Bi4Se3Te3 [Pmc21] / ML-r2SCAN+rVV10 / vibrational Helmholtz free energy at 50 K 14.8 meV atom⁻¹
Ni19FeO20 [C2/c] / ML-DFT (r2SCAN) / vibrational Helmholtz free energy at 50 K 61.0 meV atom⁻¹
BiN4O4RbS4 [P21212] / ML-DFT (r2SCAN) / vibrational Helmholtz free energy at 50 K 74.4 meV atom⁻¹
BiGaNb2Rh2 [I-42d] / ML-r2SCAN+rVV10 / vibrational Helmholtz free energy at 50 K 31.3 meV atom⁻¹